compound  space group  case  method  ionization energy [eV]
PdC$_8$O$_2$N$_2$H$_{10}$I$_2$ (001)  #2  from the bulk band edges  ML-HSE  6.00
C12H14Br2N2PdS  P-1  (001) surface, from the bulk band edges  ML-r²SCAN+rVV10  5.60
In$_2$MgS$_4$ (011)  #62  from the bulk band edges  ML-r²SCAN  7.00
Ba$_6$Ca$_3$ScTaO$_{13}$  No. 2  (21$\bar{1}$) facet, from the bulk band edges  ML-HSE  4.41
ordered Mg$_{0.5}$Zn$_{0.5}$O (111)  #227  from the bulk band edges  ML-HSE  5.25
Sr2Hf7O16  R-3  (11-23) surface, from the bulk band edges  ML-r²SCAN  6.68
CdK$_3$Cl$_5$ (100)  #140  from the bulk band edges  ML-r²SCAN+rVV10  6.11
CaTaO2N  I4/mcm  (101) surface, from the bulk band edges  ML-r²SCAN  5.35